orthorhombic Cr<sub>12</sub>Mn<sub>9</sub>P<sub>8</sub>Zn<sub>3</sub> (Amm2), Mn vacancy migration, path: the easiest by ML-r2SCAN on a learned potential's paths → migration barrier 1.1 eV